Estimates for ideal, clean interfaces

| Crystal | Theory | Remark | Work of separation [J m⁻²] |
|---|---|---|---|
| film of orthorhombic YGe(001) on orthorhombic LaScO$_3$(001) | surrogate r²SCAN+rVV10 | this method failed a lab check: work of separation | 1.63 |
| film of hexagonal SrPd$_5$(10$\bar{1}$0) on cubic CaF$_2$(111) | surrogate r²SCAN+rVV10 | this method failed a lab check: work of separation | 0.61 |
| film of cubic ThSe(100) on tetragonal Zr$_2$Si(101) | surrogate r²SCAN+rVV10 | - | 2.13 |
| film of TiSi$_2$(010) [Fddd] on cubic LuPd(100) | surrogate r²SCAN+rVV10 | - | 2.95 |
| Pnma Ni3B(001) on P42/mnm TaO2(100) | surrogate r²SCAN+rVV10 | - | 2.28 |
| film of hexagonal Ru(10$\bar{1}$1) on hexagonal Ti(0001) | surrogate r²SCAN+rVV10 | - | 6.35 |
| film of hexagonal WN(10$\bar{1}$0) on cubic GaN(110) | surrogate r²SCAN+rVV10 | this method failed a lab check: work of separation | 1.12 |
| I-42d MgGeP2(101) on R-3m CuGaO2(01-12) | surrogate r²SCAN+rVV10 | - | 1.16 |
| film of cubic NdPt$_2$(110) on cubic HfMo$_2$(100) | surrogate r²SCAN+rVV10 | - | 4.34 |
| film of cubic NiAl(111) on tetragonal Ba$_2$ZrO$_4$(001) | surrogate r²SCAN+rVV10 | this method failed a lab check: work of separation | 1.11 |
| film of rhombohedral B$_{13}$C$_2$(01$\bar{1}$2) on cubic MgAu(110) | surrogate r²SCAN+rVV10 | - | 2.36 |
| film of rhombohedral B$_{13}$C$_2$(0001) on hexagonal WC(10$\bar{1}$0) | surrogate r²SCAN+rVV10 | - | 4.37 |
| film of cubic Mo$_3$Si(100) on orthorhombic Ca$_2$SiO$_4$(100) | surrogate r²SCAN+rVV10 | this method failed a lab check: work of separation | 1.47 |
| film of cubic Ti$_3$InN(111) on hexagonal MoS$_2$(0001) | surrogate r²SCAN+rVV10 | this method failed a lab check: work of separation | 1.39 |
| film of cubic Mo(100) on hexagonal TaSi$_2$(10$\bar{1}$0) | surrogate r²SCAN+rVV10 | - | 5.05 |
| film of orthorhombic ZrPtGe(001) on hexagonal PrBr$_3$(10$\bar{1}$0) | surrogate r²SCAN+rVV10 | this method failed a lab check: work of separation | 0.57 |
| Bi(0001)–MoO$_2$(010) interface | surrogate r²SCAN+rVV10 | this method has passed no lab check, and failed one on pairs that react | 0.44 |
| film of tetragonal Sr$_2$Nb$_5$O$_9$(001) on tetragonal In(001) | surrogate r²SCAN+rVV10 | - | 0.87 |
| film of rhombohedral Ga$_2$O$_3$(01$\bar{1}$2) on rhombohedral Cr$_2$O$_3$(01$\bar{1}$2) | surrogate r²SCAN+rVV10 | - | 3.58 |
| film of cubic NiSi$_2$(110) on tetragonal RuO$_2$(100) | surrogate r²SCAN+rVV10 | - | 2.76 |
| film of hexagonal WN(10$\bar{1}$0) on cubic TiNiSn(110) | surrogate r²SCAN+rVV10 | this method failed a lab check: work of separation | 2.31 |
| film of cubic PdCu$_3$(110) on cubic ZrO$_2$(110) | surrogate r²SCAN+rVV10 | this method failed a lab check: work of separation | 1.89 |
| I-42d CuGaS2(101) on Pm-3m Ca3PN(110) | surrogate r²SCAN+rVV10 | - | 1.16 |
| film of cubic ErMg(100) on cubic Mg$_3$NF$_3$(100) | surrogate r²SCAN+rVV10 | this method failed a lab check: work of separation | 1.33 |